Estimates, from a fitted model

# ML-estimated elastic constant C12 [GPa]; ML-estimated thermal conductivity [W/m·K]; ML-estimated Debye temperature [K]
Al$_{1.3}$Pt$_{2.7}$ 172, 4.3, 290
Nb$_{0.68}$Mo$_{0.32}$ 146, 72, 330
ScI$_{3}$ 7.9, 1.2, 130
Zn$_{4}$Ge$_{4}$Sb$_{4}$Se$_{3}$S$_{11}$ 16.8, 0.9, 230
FePSe$_{4}$ (P3$_{1}$21) 23.4, 2.9, 190
NbVFe 128, 18, 420
Cu2MnO 87, 14, 300
Rb$_{3}$LuCl$_{6}$ 8.9, 1.0, 160
GeAl 41.7, 10, 350
Na$_{3}$AuS$_{3}$ 17.0, 1.0, 210
GdAsS$_{4}$ 18.8, 1.9, 250
Pd$_{0.56}$Rh$_{0.44}$ 165, 80, 380
Ti(SO4)2 41.4, 3.0, 450
AlFeCu$_{2}$ 120, 41, 370
BaTaIO$_{2}$F$_{2}$ 35.7, 1.3, 200
MgTa$_{2}$Pb$_{3}$O$_{9}$ 80, 1.5, 330
Cl4Cs3Rb 9.0, 0.70, 170
La$_{6}$WO$_{12}$ 101, 2.2, 370
Mg$_{2}$Pt$_{3}$O$_{8}$ 138, 12, 400
Nb$_{0.95}$Ta$_{0.05}$ 131, 42, 270
Sn(SiV)$_{2}$ 82, 6.1, 490
Mn$_{3}$Al$_{2}$(SiS$_{4}$)$_{3}$ 36.5, 1.9, 360
YZn2Al3 43.5, 35, 430
As$_{5}$O$_{3}$ 21.3, 3.9, 230